| Formula | Space group | System | Theory | Remark | Result |
|---|---|---|---|---|---|
| C6H5SnN2S | P212121 | - | ML-r²SCAN+rVV10 | - | E_form 0.0 eV per atom |
| Y3BiO6 | R-3 | yttrium-site iron | an ML model of the study of a defect (r²SCAN, against HSE06's band edges) | further charges may be stable | formation energy of the defect with the Fermi level at mid-gap, under growth conditions that favour it 0.9 eV |